HfTiP (#139), (001) surface plane; ML-r2SCAN; E_ads(S) from r2SCAN: -2.67 eV
TaMoTe4 (Pm), (100) surface; ML-RPBE; RPBE-calculated hydrogen adsorption energy ΔE_H*: 0.41 eV
Ce₃In₃Ni₆As₇ (#65), (100) surface plane; ML-r2SCAN; E_ads(O) from r2SCAN: -1.38 eV
Ti₄PdZnZr₁₀ (#47), (021) surface plane; ML-RPBE; RPBE-calculated hydrogen adsorption energy ΔE_H*: -1.00 eV
InSbSe2 (Pnma), (100) surface; an ML model of the study of adsorption in HSE06 (starting from r2SCAN's structures); hybrid-DFT (HSE06) adsorption energy for *H: 0.95 eV
Ti₅CaCo₆ (#65), (010) surface plane; an ML model of the study of adsorption in HSE06+D4 (starting from r2SCAN's structures); ΔE_H* (HSE06+D4): -1.10 eV
KBaTiTaO₆ (#160), (112̄0) surface plane; an ML model of the study of adsorption in HSE06+D4 (starting from r2SCAN's structures); CO adsorption energy (HSE06+D4): -0.60 eV
TaSi₂ (#70), (111) surface plane; ML-r2SCAN; E_ads(H) from r2SCAN: -0.22 eV
ScCo₃Mn₉ (#12), (001) surface plane; an ML model of the study of adsorption in HSE06 (starting from r2SCAN's structures); hybrid-DFT (HSE06) adsorption energy for *S: -2.84 eV
Na₂GeO₃ (#144), (101̄0) surface plane; ML-RPBE; RPBE-calculated hydrogen adsorption energy ΔE_H*: 0.28 eV
Ti₂PTe₂ (#216), (331) surface plane; ML-r2SCAN; r²SCAN adsorption energy of CO: -0.90 eV
Th₅Sn₃Ge (#193), (101̄0) surface plane; ML-RPBE; RPBE E_ad(CO): -1.72 eV
AuAl₂ (#225), (111) surface plane; ML-r2SCAN; E_ads(H) from r2SCAN: -0.29 eV
MgFeCuAs₂ (#156), (112̄0) surface plane; ML-r2SCAN; E_ads(N) from r2SCAN: 0.67 eV
Ru₉Ga₇P₈ (#225), (110) surface plane; ML-RPBE; RPBE-calculated hydrogen adsorption energy ΔE_H*: -0.42 eV
CsPt₆S₂ (#147), (0001) surface plane; an ML model of the study of adsorption in HSE06+D4 (starting from r2SCAN's structures); ΔE_O* (HSE06+D4): 2.10 eV